# Neural-network predictions for known or invented materials

Calculations on non-crystalline Ca0.67B0.26Si0.07 with ML-DFT (r2SCAN) (remark: a learned potential made the glass) yield a ΔE_f of -0.11 eV per atom.
Calculations on glassy Ga0.68Se0.28Ge0.04 with ML-r2SCAN+D3 (remark: a learned potential made the glass) yield a predicted bandgap without tail states of 1.61 eV.
Calculations on TiNiC (space group Cmcm, #63) with ML-DFT (r2SCAN) yield a shear elastic modulus of 119 GPa.
With ML-DFT (r2SCAN), we obtain for Y4In5Fe15Co9Ni2 (space group P2/m) a predicted band gap of 0.00 eV.
Calculations on Y4Te3S4 (space group C2/m, #12) with ML-hybrid DFT (HSE06) yield an ion-clamped dielectric constant of 7.09.
Calculations on Mg2SnSiN4 (space group P4/mbm, #127) with ML-DFT (r2SCAN) (remark: without LO-TO splitting) yield an ω_max(Γ) of 882 cm^-1.
Calculations on oxygen vacancy hopping in Sr4Ta2O9 (space group P-3c1, #165) (ion charge: -2, path: the easiest) with ML-r2SCAN on a learned potential's paths yield a migration energy barrier of 0.80 eV.
Calculations on Cs3RbHf2O6 (space group Ama2, #40) with ML-DFT (r2SCAN) yield a shear elastic modulus of 17.3 GPa.
With ML-DFT (r2SCAN), we obtain for silicon(100) covered by molybdenum mononitride a specific interfacial energy of -2.85 J m-2.
Calculations on NiTi2O5 (space group Cmcm, #63) with ML-r2SCAN+U yield an average electron effective mass of 2.67 m₀.
Calculations on C12H22Cl2MgS10O6 (space group P-1, #2) with ML-r2SCAN+rVV10 yield a formation enthalpy of -0.37 eV per atom.
With ML-HSE06+SOC, we obtain for the Hg0.4375Mg0.5625S0.4375Te0.5625/indium arsenide heterojunction, pseudomorphic on GaSb(001) (remark: this method failed a lab check) an E_c(InAs) - E_c(Hg0.4375Mg0.5625S0.4375Te0.5625) of -0.63 eV.
Calculations on RuAl(110) on BeAl2O4(100) (olivine structure) with ML-r2SCAN+rVV10 with HSE06 band edges yield a Schottky barrier height for electrons of 5.03 eV.
With ML-hybrid DFT (HSE06), we obtain for glassy La0.59Si0.41O1.71 (remark: a learned potential made the glass) a predicted band gap including tail states of 5.55 eV.
Calculations on bilayer MgPTe3 with ML-r2SCAN+rVV10 (remark: this method failed a lab check) yield a work of adhesion of 0.247 J m-2.
Calculations on the (113) facet of BaIn2Si2O7F2 (space group Fmmm, #69) (from the bulk band edges) with ML-hybrid DFT (HSE06) yield an ionization energy of 8.34 eV.
With an ML model of a dielectric-dependent hybrid+SOC, we obtain for K0.5Ag0.5NbO3/KTa0.25Nb0.75O3 on KTaO3(001) (remark: this method failed a lab check) an E_v(K0.5Ag0.5NbO3) - E_v(KTa0.25Nb0.75O3) of 0.32 eV.
With ML-DFT (r2SCAN), we obtain for the (010) facet of In2Fe6Ag8PoSe7S8 (space group Cm, #8) a surface energy per unit area of 0.38 J m-2.
With ML-DFT (r2SCAN), we obtain for the (0001) facet of KTa6S8 (space group R-3, #148) a work function of 2.38 eV.
With ML-r2SCAN+rVV10, we obtain for Li2BaSiSe4 (space group I-42m, #121) a K_0 of 39.1 GPa.
With ML-DFT (r2SCAN), we obtain for BaMgPdO3 (space group C2/m, #12) a m_h* of 2.36 m₀.
With ML-r2SCAN+rVV10, we obtain for chromium(110) in contact with rutile-structured iridium oxide (101) (remark: this method failed a lab check) an interfacial work of separation of 4.45 J m-2.
Calculations on SrSn3Te4 (space group Cmmm, #65) (at 300 K) with ML-r2SCAN+rVV10 yield a monoisotopic lattice thermal conductivity of 1.25 W m-1 K-1.
With ML-DFT (r2SCAN), we obtain for the (130) facet of Cr4C2P (space group Cmcm, #63) a work function of 4.49 eV.
Calculations on glassy Se0.64V0.16Ga0.14As0.06 with an ML model of a learned potential yield a ρ of 4.39 g/cm3.
With ML-DFT (r2SCAN), we obtain for Ni3PdP2 (space group P-62m, #189) a K_0 of 198 GPa.
Calculations on Ta3Ag3H16C13N2O20 (space group Pm) with ML-r2SCAN+rVV10 yield a formation enthalpy of -1.01 eV per atom.
Calculations on glassy B0.46K0.26Si0.22Al0.06O1.35 with ML-r2SCAN with HSE06's shift (remark: a learned potential made the glass; this method failed a lab check) yield a predicted E_Tauc of 6.77 eV.
Calculations on amorphous SiO2/HfO2 with an oxide layer of 50% Ag and 50% Nd with ML-DFT (r2SCAN) (remark: a learned potential made the glass; this method failed a lab check; the HfO2 is largely crystalline) yield a ΔV_T of -0.855 V.
With ML-DFT (r2SCAN), we obtain for Mg7Ag2Zn2 (space group Imm2, #44) a shear elastic modulus of 26.6 GPa.
Calculations on SrNiRhGa2 (space group P4/nmm, #129) with ML-DFT (r2SCAN) yield an ω_p of 4.10 eV.
With ML-DFT (r2SCAN), we obtain for BaAmTaCdH6 (space group Pm) a shear elastic modulus of 30.5 GPa.